Machine-learning estimates (not calculations)

[ML-r2SCAN+rVV10 with HSE06 band edges] Pm-3m LuMg(100) on Cmcm InVO4(011) (remark: this method failed a lab check): electron barrier = 0.6 eV
[ML-r2SCAN+rVV10 with HSE06 band edges] HfB2(11-20) on a BaSnO3(100) substrate (remark: this method failed a lab check): electron barrier = -0.4 eV
[ML-r2SCAN+rVV10 with HSE06 band edges] Fddd TiGe2(111) on Ia-3 Sc2O3(110) (remark: this method failed a lab check): electron barrier = 2.0 eV
[ML-r2SCAN+rVV10 with HSE06 band edges] W5Si3(110) on a Ba2ZrS4(001) substrate (remark: this method failed a lab check): electron barrier = -0.8 eV